Output of a DFT surrogate for known or invented materials.

Calculations on Pd8Pt2W (space group Pbam) with ML-r2SCAN yield a best-axis ρλ of 12.1 ×10⁻¹⁶ Ω m².
Calculations on Hf2ZnN (space group P63/mmc, hexagonal) with ML-r2SCAN yield an imaginary part of the interband dielectric function at 1 eV of 27.4.
With ML-r2SCAN, we obtain for MgZr2O5 (space group P212121, orthorhombic) a highest infrared-active longitudinal optical mode frequency of 781 cm^-1.
With ML-r²SCAN+rVV10, we obtain for monoclinic ZrO2(110) with an AlInN2(110) [wurtzite (10-10)] overlayer an interface dipole barrier of 0.61 eV.
Calculations on Ti_Al in Ca3Al2P4 (space group C2/c, monoclinic) (growth conditions most conducive to defect formation) with ML-r²SCAN with HSE06 band edges (remark: further charges may be stable) yield a formation energy at the VBM for charge state -1 of 2.65 eV.
With ML-r2SCAN, we obtain for Ho4Si3S12 (space group R3c) a 11 component of the elastic stiffness tensor in Voigt notation of 97 GPa.
Calculations on SRuB (space group P4/nmm, tetragonal) with ML-r²SCAN+rVV10 yield a DOS at E_F of 0.382 per eV per atom.
With ML-r2SCAN, we obtain for CaPd4InSn2 (space group R-3m) a Fermi-surface rms average of v_F of 8.4 ×10⁵ m/s.
Calculations on Sc4Ag2GeZn (space group R-3m, rhombohedral) with ML-r2SCAN yield a Pugh's ratio B/G of 2.30.
Calculations on K4EuP2S8 (space group Ibam) with ML-r²SCAN+rVV10 yield a calculated density of 2.70 g/cm3.
With ML-r²SCAN shifted to the HSE06 gap, we obtain for Dy3TiSiSb3O16 (space group P21/c, monoclinic) an α_dir(589 nm) of 0.0 per μm.
Calculations on Ho12Zr3Sc (space group Cmmm, orthorhombic) with ML-r2SCAN yield an energy of the lowest-lying plasmon of 12.7 eV.
Calculations on TlAgS (space group Pmma, orthorhombic) with ML-r²SCAN+rVV10 shifted to the HSE06 gap yield an estimated energy difference ΔE (absorption onset minus band gap) of 0.336 eV.
With ML-r²SCAN+rVV10, we obtain for Nb2BiFe (space group I41/amd) an imaginary part of the interband dielectric function at 1 eV of 36.4.
Calculations on Sr2AlVO6 (space group Cm) with ML-r²SCAN+U and HSE06 yield a sub-bandgap reflectance of 0.125.
With ML-r2SCAN, we obtain for Sm2Se4O11 (space group C2/c) (at 300 K) a thermal-conductivity-weighted median phonon lifetime of 8.1 ps.